Estimates, from a fitted model

# ML-estimated a-axis lattice constant [Å]; ML-estimated enthalpy of formation [eV per atom]; ML-estimated volume per atom [Å³]; ML-estimated bulk modulus B [GPa]
Fm-3m CrCdFeIr = 5.63 0.01 14.6 167
P-3 MgH12Br2O14 = 7.7 -0.77 10.0 21.3
I4/mmm CaOs2O2N = 5.85 -1.1 12.3 193
I4 Sr2SiCl2O3 = 8.6 -3.2 18.2 55
I4/mmm Tb2Ti2Se2O5 = 3.82 -3.1 15.7 111
I41md TiAlGe = 3.81 -0.50 16.1 109
P63/m LuBr3 = 7.5 -2.1 34 17.6
P4/nmm CeCuTe2 = 4.99 -1.1 27 50
P4/nmm SrCu1.0388Au0.0212P2 = 4.20 -0.74 19.7 73
P42/mnm Rb2VF6 = 6.7 -3.1 17.0 22.9
R-3m Mg2Ni3Pt = 4.93 -0.35 13.8 139
P42/mnm AgGa3 = 7.6 -0.03 18.3 66
I4/mmm Rb3YH6 = 6.4 -0.39 21 16.2
R-3c K2Sn9S11 = 8.0 -0.63 26 28.1
Im-3m Hf0.67V0.33 = 3.71 -0.05 19.7 99
Im-3 LaS10 = 13.4 -0.57 26 15.5
P63/mmc Re0.9Fe0.1 = 5.07 -0.05 14.4 363
P6/mmm Si6Co6N = 5.52 -0.43 11.2 204
R-3m ZrTa0.04C0.96Cl0.7 = 3.32 -1.4 16.2 67
P-62c Na2Bi = 8.5 -0.44 30 21.9
P4/nmm BiI0.8Br0.2O = 4.01 -1.0 24 38.8
P63/mcm Pr3FeAs5 = 7.9 -1.2 22 83